Machine-learning estimates.

With ML-r2SCAN+rVV10, we obtain for SnBS3 (No. 14) an electron band mass of 0.77 m_e. With ML-r2SCAN+rVV10, we obtain for C24H24N2O2 (No. 2) an electron band mass of 5.3 m_e. With ML-r2SCAN+rVV10, we obtain for CsZn2BiTe2S2 (Pc) an electron band mass of 0.37 m_e. Calculations on Hf7BiBaO16 (No. 1) with ML-HSE06 with spin-orbit coupling where it matters, over all directions yield an electron band mass of 4.9 m_e. With ML-DFT (r2SCAN), we obtain for ordered BeSi0.5Ge0.5P2 (No. 122) an electron band mass of 0.37 m_e. With ML-r2SCAN+U+rVV10, we obtain for PbCdMgCl6 (P-31c) an electron band mass of 0.81 m_e. With ML-DFT (r2SCAN), we obtain for BaTmCuS3 (Pnma) an electron band mass of 0.62 m_e. With ML-r2SCAN+rVV10, we obtain for S11H8I2 (No. 2) an electron band mass of 2.07 m_e. With ML-r2SCAN+rVV10, we obtain for C8H24Cl2N2Si4 (No. 14) an electron band mass of 0.82 m_e. Calculations on LiHfO5V (No. 14) with ML-r2SCAN+rVV10, without spin-orbit coupling, over all directions yield an electron band mass of 4.0 m_e. Calculations on GaRuCrHf (No. 216) with ML-DFT (r2SCAN) yield an electron band mass of 0.77 m_e. Calculations on ordered SnIn0.25Ga1.75O4 (No. 166) (carriers: electrons) with ML-HSE06 with spin-orbit coupling where it matters, over all directions yield an electron band mass of 0.66 m_e. With ML-r2SCAN+rVV10, we obtain for HoNa3Te3 (No. 14) an electron band mass of 1.07 m_e. Calculations on HfGaLuO5 (No. 10) with ML-DFT (r2SCAN) yield an electron band mass of 0.44 m_e. With ML-r2SCAN+rVV10, we obtain for ordered Rb2Ge1.5Si0.5Te3 (No. 4) an electron band mass of 0.94 m_e. Calculations on Lu2BaS4 (No. 62) with ML-r2SCAN+rVV10 yield an electron band mass of 0.48 m_e. Calculations on CdGeAs2O8 (No. 12) with ML-DFT (r2SCAN) yield an electron band mass of 0.34 m_e. Calculations on Ag2ScF5 (Pnma) with ML-DFT (r2SCAN) yield an electron band mass of 0.57 m_e. Calculations on Na4InIr3S8 (R-3m) with ML-DFT (r2SCAN) yield an electron band mass of 0.53 m_e. With ML-DFT (r2SCAN), we obtain for BaSbF6 (C2/m) an electron band mass of 3.9 m_e. With ML-DFT (r2SCAN), we obtain for NbLi6CsO6 (No. 166) an electron band mass of 3.5 m_e. Calculations on Zr2N3H (No. 156) with ML-DFT (r2SCAN) yield an electron band mass of 0.88 m_e. Calculations on BiMgSrF (No. 129) with ML-r2SCAN+U yield an electron band mass of 0.33 m_e. Calculations on ZrAg2S3 (No. 12) with ML-r2SCAN+rVV10 yield an electron band mass of 1.10 m_e.